Machine-learning estimates, not calculations

Task: estimate the estimated r²SCAN+rVV10 result for the NbPd$_{3}$(112) (I4/mmm)/SrTa$_{2}$O$_{6}$(100) (Pnma) interface (remark: this method failed a lab check: work of separation).
Answer: work of separation 1.66 J m-2